About these data: all values are estimated by a machine-learned model of the named method and are neither calculated nor measured. Some random noise has been added.

ML-predicted r2SCAN+rVV10 puts the work of separation (relaxed separated slabs minus the joined interface, per unit area, with the impurity on its preferred side) for a film of W(110) on NbB(010) (CrB structure) with 10.8 B atoms per square nanometre at the interface (remark: this method has passed no lab check, and failed one on pairs that react) at 6.0 J/m2.
If ML-predicted HSE06 is used for an adsorbed Ag atom next to the Cd_W substitutional defect in monolayer WS2, the resulting pair dissociation energy (energy needed to split the neutral pair into isolated neutral defects) is about 2.2 eV.
Property: segregation energy (dopant energy at the best interface site minus that inside the semiconductor); system: an interstitial Hf atom placed at the YB2-on-Si(111) interface (remark: an idealized interface); ML-predicted r2SCAN value: -1.9 eV.
The short answer is that the ML-predicted HSE06 pairing energy (isolated neutral defects minus neutral pair, positive if bound) for tetragonal SrTiO3 containing the N interstitial and the Li_i defect as nearest neighbours is 2.9 eV.
The ML-predicted r2SCAN result for the work of separation (relaxed separated slabs minus the joined interface, per unit area, with the impurity on its preferred side) of the Ba(110)/B-ended VB2(0001) (aluminium diboride structure) boundary decorated with S at a coverage of 0.67 ML (remark: not checked against measurements) is 2.53 J/m2.
ML-predicted r2SCAN | an interface between LaB6 (relaxed from COD 2104747) and Si(001) containing Al at an interstitial site (remark: an idealized interface) | minimum segregation energy (interface minus semiconductor interior, at the most favourable site) | about -2.3 eV
Q: What is the ML-predicted HSE06 neutral-pair binding energy for an empty Mo lattice site and one Sb atom in place of a host Te atom in adjacent positions in the monolayer MoTe2 lattice? A: 1.0 eV.
The table lists the ML-predicted r2SCAN best-site segregation energy (interface minus semiconductor interior) for the Fe_i defect placed at the CuAl-on-Si(111) interface (remark: an idealized interface) as -2.35 eV.
For the vanadium-on-In substitution and Sb substituting for In side by side in zinc-blende InP (remark: all defects neutral), ML-predicted HSE06 gives the pair binding energy as about 0.68 eV.
If you need the segregation energy (dopant energy at the best interface site minus that inside the semiconductor) for Ru at an interstitial site at the junction of BaGe (relaxed from COD 2311050) and Si(001) (remark: an idealized interface), ML-predicted r2SCAN gives -0.6 eV.
